Ga3Pt2Sc3 (P-62m) / ML-DFT (r2SCAN) / interband ε2 (3 eV): 11.9